Within ML-r²SCAN, La₃Sm₄NbIn₈Rh₁₆ [C2, #5] is found to have a states at Fermi level of 0.436 per eV per atom.
Na₃Sr₃Mg₅Ag₇F₃₄ [Pc, #7] was studied in ML-r²SCAN, where its cohesive energy equals 3.99 eV/atom.
Tc₂O₇ [Pbca, #61] was studied in ML-r2SCAN+rVV10, where its Young's modulus equals 30.5 GPa.
Within ML-r2SCAN+rVV10, GeS [P2₁/m, #11] (300 K) is found to have an isochoric heat capacity of 1.81 MJ/(m³ K).
Within ML-r²SCAN, Mn₂Cu₂Au [C2/m, #12] is found to have a states at Fermi level with spin-orbit coupling of 0.316 per eV per atom.
Dy (101̄0) grown on IrP₃ (100) was studied in ML-r2SCAN+rVV10, where its interface dipole equals -1.89 eV.
W₃TcSi₈ [Cmcm, #63] was studied in ML-r²SCAN, where its cohesive energy with spin-orbit coupling equals 5.83 eV/atom.
Within ML-HSE06, Mg₂Fe₂TeO₇ [P4̄, #81] is found to have a lead of parallel spins over the best other order of -119 meV per magnetic atom.
amorphous Se48Te52 was studied in ML-r2SCAN+rVV10 (remark: a learned potential made the glass), where its mean bond length equals 2.632 Å.
Within ML-r²SCAN, Hf₅V₂N₈ [I4/mmm, #139] is found to have a lead of parallel spins over the best other order of -62 meV per magnetic atom.
amorphous Hf94Zn6 oxide was studied in ML-r2SCAN with HSE06's shift (remark: a learned potential made the glass; this method failed a lab check), where its refractive index at 633 nm equals 2.093.
Within ML-r²SCAN, Cr₃Si [Cmmm, #65] is found to have a largest spin moment within a sphere of 1.98 μB.
Within ML-r2SCAN shifted to the HSE06 gap, GaRuSbO6 [P42nm] is found to have a refractive index at 589 nm of 2.41.
RuCl₂F₅ [P1̄, #2] was studied in ML-r2SCAN+rVV10, where its elastic constant (C44) equals 10.0 GPa.
Within ML-r²SCAN, GdPS₄ [I4₁/acd, #142] (300 K) is found to have a lattice thermal conductivity in 100 nm grains of 1.04 W/(m K).
La₂FeWO₆ [P1̄, #2] was studied in ML-r2SCAN+U, where its elastic constant (C44) equals 51.4 GPa.
Within ML-r2SCAN shifted to the HSE06 gap, RbBa₃FeO₆ [R3̄c, #167] is found to have an onset of direct absorption at 10 per μm of 2.65 eV.
Within ML-r²SCAN, Sr8Cu3Sb8Pd2Au3 [C2/m] is found to have an elastic constant (C44) of 31.1 GPa.
Within ML-r²SCAN, LiAc₄AuO₈ [Cmmm, #65] is found to have a distance to the next valence band of 0.037 eV.
ScHf₃In₂ [Pmc2₁, #26] was studied in ML-r²SCAN, where its width of hyperbolic range equals 0.000 eV.
amorphous silicon strontium oxide (Sr/(Si+Sr) = 0.2) was studied in ML-r2SCAN with HSE06's shift (remark: a learned potential made the glass; this method failed a lab check), where its refractive index at 633 nm equals 1.535.
Al₂InGa₃P₆ [I4̄c2, #120] was studied in ML-r²SCAN, where its hole polaron binding equals 15.4 meV.
Within ML-r²SCAN, Mn₃Nb₆ZnRh₃Au₃ [P31m, #157] is found to have a mean interband ε2 from 800 to 2500 nm of 55.0.
Within ML-r²SCAN, Mn₉Co₂Ni₂Ag₃ [P2/m, #10] is found to have a magnetisation of 0.005 T.